These calculated values have been blurred a little, so none is exact

| Compound | Space group | System | Theory | Remark | (6+/4+) level relative to the valence band maximum [eV] |
|---|---|---|---|---|---|
| monoclinic HfO2 | P21/c | S on O's site next to S on O's site | approximate HSE06 | S_O–S_O(+6) may not be converged; the host may rearrange around S_O–S_O(+6); a level of S_O–S_O may be missing | 1.6 |